Estimates for ideal, clean interfaces

Within ML-estimated r²SCAN+rVV10, RbHoSe₂(0001) [R3̄m] on top of MgO(100) [Fm3̄m] is found to have a work of separation (WoS) of 0.18 J m-2. GaSb(110) [F4̄3m] on top of RbTbS₂(101̄4) [R3̄m] was studied in ML-estimated r²SCAN+rVV10, where its work of separation (WoS) equals 0.42 J m-2. Within ML-estimated r²SCAN+rVV10, Ti₅Se₄(100) [I4/m] on top of Ba₂ZnAs₂(010) [Ibam] (remark: this method failed a lab check: work of separation) is found to have a work of separation (WoS) of 0.45 J m-2. Within ML-estimated r²SCAN+rVV10, PaN(100) [Fm3̄m] on top of BAs(100) [F4̄3m] (remark: this method failed a lab check: work of separation) is found to have a work of separation (WoS) of 3.09 J m-2. Within ML-estimated r²SCAN+rVV10, Im-3m W(111) on P63/mcm Zr5Ge3(0001) is found to have a work of separation (WoS) of 5.1 J m-2. TiSe₂(0001) [P3̄m1] on top of SnSe(111) [Cmcm] was studied in ML-estimated r²SCAN+rVV10 (remark: this method failed a lab check: work of separation), where its work of separation (WoS) equals 0.35 J m-2. HfMo₂(111) [Fd3̄m] on top of Pd(100) [Fm3̄m] was studied in ML-estimated r²SCAN+rVV10, where its work of separation (WoS) equals 5.5 J m-2. PtGeSe(100) [Pca2₁] on top of AlInAs₂(001) [P4̄m2] [zincblende (100)] was studied in ML-estimated r²SCAN+rVV10, where its work of separation (WoS) equals 1.14 J m-2. Within ML-estimated r²SCAN+rVV10, ZrH₂(101) [I4/mmm] on top of Ni₃P(100) [I4̄] is found to have a work of separation (WoS) of 2.81 J m-2. Within ML-estimated r²SCAN+rVV10, Gd₂BiO₂(101) [I4/mmm] on top of FeAl₆(001) [Cmcm] is found to have a work of separation (WoS) of 1.47 J m-2. Within ML-estimated r²SCAN+rVV10, P21/c Pd7Se2(100) on Pm-3m TiIr3(110) is found to have a work of separation (WoS) of 3.8 J m-2. Within ML-estimated r²SCAN+rVV10, Hf₂S(101̄2) [P6₃/mmc] on top of PdSb₂(100) [Pa3̄] is found to have a work of separation (WoS) of 2.58 J m-2. a Co(0001)/molybdite-type MoO₃(100) stack was studied in ML-estimated r²SCAN+rVV10 (remark: this method failed a lab check: a work of adhesion's change between two substrates), where its interfacial cleavage energy equals 1.35 J m-2. Within ML-estimated r²SCAN+rVV10, YGe₃(010) [Cmcm] on top of Sm₂O₂S(0001) [P3̄m1] (remark: this method failed a lab check: work of separation) is found to have a work of separation (WoS) of 1.56 J m-2. IrGe₄(0001) [P3₁21] on top of BaAg₅(112̄1) [P6/mmm] was studied in ML-estimated r²SCAN+rVV10, where its work of separation (WoS) equals 1.77 J m-2. Within ML-estimated r²SCAN+rVV10, PtSi(101) [Pnma] on top of Zr₅Al₃C(101̄0) [P6₃/mcm] is found to have a work of separation (WoS) of 3.46 J m-2. Within ML-estimated r²SCAN+rVV10, P21/c MoO2(100) on R-3m RbLuO2(0001) (remark: this method failed a lab check: work of separation) is found to have a work of separation (WoS) of 0.43 J m-2. Within ML-estimated r²SCAN+rVV10, GeAsSe(001) [Pnna] on top of RuGe(100) [P2₁3] is found to have a work of separation (WoS) of 1.07 J m-2. Within ML-estimated r²SCAN+rVV10, Ni₃Sn₄(001) [C2/m] on top of VH₂(110) [Fm3̄m] is found to have a work of separation (WoS) of 2.23 J m-2. WSi₂(001) [I4/mmm] on top of GaSe(0001) [P6̄m2] was studied in ML-estimated r²SCAN+rVV10 (remark: this method failed a lab check: work of separation), where its work of separation (WoS) equals 0.43 J m-2. Within ML-estimated r²SCAN+rVV10, Nb(110) [Im3̄m] on top of Ba₂NF(101̄4) [R3̄m] (remark: this method failed a lab check: work of separation) is found to have a work of separation (WoS) of 1.61 J m-2. Within ML-estimated r²SCAN+rVV10, NdHg(111) [Pm3̄m] on top of BaNiO₃(101̄0) [P6₃/mmc] (remark: this method failed a lab check: work of separation) is found to have a work of separation (WoS) of 3.27 J m-2. Within ML-estimated r²SCAN+rVV10, CuTe(001) [Pmmn] on top of Ag₃Sn(001) [Pmmn] is found to have a work of separation (WoS) of 0.5 J m-2. CaAg(010) [Cmcm] on top of NiAl(110) [Pm3̄m] was studied in ML-estimated r²SCAN+rVV10, where its work of separation (WoS) equals 1.89 J m-2.